| formula | functional | specific interface energy γi [J/m^2] |
|---|---|---|
| RhSb deposited on GaSb(110) | ML-r2SCAN | 0.5 |
| Nb3Au2 on InAs(001) | ML-r2SCAN | 0.4 |
| Sc2Pt on BAs(001) | ML-r2SCAN | -0.1 |
| RuB2 on Si(001), with segregated Ga | ML-r2SCAN | 1.2 |
| PdBi2 deposited on GaN(000-1) | ML-r2SCAN | 1.6 |
| ZrNi3 deposited on Ge(001) | ML-r2SCAN | 0.7 |
| VPt deposited on InP(110) | ML-r2SCAN | 0.7 |
| VGe2 deposited on AlN(000-1) | ML-r2SCAN | 2.3 |